# Learned estimates of DFT results for known or invented materials (not simulated directly)

[ML-r²SCAN+rVV10] SrZnI4 (I41/a), at 300 K: κL = 0.6 W/m-K
[ML-r²SCAN+rVV10 with HSE06 band edges] orthorhombic SiS2 (100)/rhombohedral Al4C3 (0001) stack: conduction-band offset (SiS2 minus Al4C3) = -0.8 eV